# Learned estimates of DFT results for possibly hypothetical materials (not first-principles results)

| crystal | symmetry | system | method | remark | result |
|---|---|---|---|---|---|
| CuP3O8 | C2/m | O migration by the interstitial mechanism, path: the easiest | ML-HSE06 on a learned potential's paths | - | migration barrier 1.0 eV |
| a-SiO2/a-HfO2 heterostructure with a ternary oxide interlayer of 50 cation% In and 50 cation% Lu | - | - | ML-r2SCAN meta-GGA | a learned potential made the glass; this method failed a lab check; the HfO2 is largely crystalline | threshold shift -0.17 V |
| barium calcium aluminum carbide BaCa2Al6C6 | P-3m1 | (0001) surface | an ML model of the study of adsorption in HSE06+D4 (starting from r2SCAN's structures) | - | adsorption energy of CO by HSE06+D4 -1.5 eV |
| junction between InAs1−xSbx (x = 0.375) and AlxGa1−xSb (x = 0.4375) on a (001) GaSb substrate | - | - | ML-HSE06 + spin-orbit coupling | this method failed a lab check | hole barrier from the first layer into the second 0.0 eV |